Estimates for ideal, clean interfaces

[surrogate r2SCAN+rVV10] tetragonal TaAs(103)/cubic Cu(110) interface: work of separation = 2.3 J/m²
[surrogate r2SCAN+rVV10] cubic Ti₃AlN(110)/cubic TmIn₃(111) interface: work of separation = 3 J/m²
[surrogate r2SCAN+rVV10] cubic PdSb₂(110)/cubic CsH(110) interface (remark: this method failed a lab check: work of separation): work of separation = 1 J/m²
[surrogate r2SCAN+rVV10] P63/mmc K3P(10-10) on P3121 BaZnO2(10-10): work of separation = 1.1 J/m²
[surrogate r2SCAN+rVV10] TaN-terminated Ta₂N(112̄1)–Al₃Sc(111) interface (remark: this method has passed no lab check, and failed one on pairs that react): work of separation = 3.1 J/m²
[surrogate r2SCAN+rVV10] zinc blende-type SiC(110)–Be(0001) interface (remark: this method failed its lab check): work of separation = 2.7 J/m²
[surrogate r2SCAN+rVV10] HfC(001)–Li(110) interface (remark: this method has passed no lab check, and failed one on pairs that react): work of separation = 1.7 J/m²
[surrogate r2SCAN+rVV10] tetragonal Cu₂CdSnS₄(001)/orthorhombic PdS₂(001) interface: work of separation = 0.5 J/m²
[surrogate r2SCAN+rVV10] tetragonal TaRu(101)/cubic BaS(100) interface (remark: this method failed a lab check: work of separation): work of separation = 1.6 J/m²
[surrogate r2SCAN+rVV10] orthorhombic YGe₃(010)/tetragonal Sr₂TiO₄(110) interface (remark: this method failed a lab check: work of separation): work of separation = 1.4 J/m²
[surrogate r2SCAN+rVV10] Pnma Nb2C(100) on I-42d AgGaTe2(101) (remark: this method failed a lab check: work of separation): work of separation = 2.3 J/m²
[surrogate r2SCAN+rVV10] monoclinic Pd₅B₂(100)/orthorhombic ZrSi(111) interface: work of separation = 3.3 J/m²